| formula | symmetry | functional | electronic dielectric constant |
|---|---|---|---|
| rhombohedral AlRe3O12 | R3 | ML-r²SCAN+U and HSE06 | 2.69 |
| monoclinic MgInW2O8 | C2 | ML-r²SCAN | 5.29 |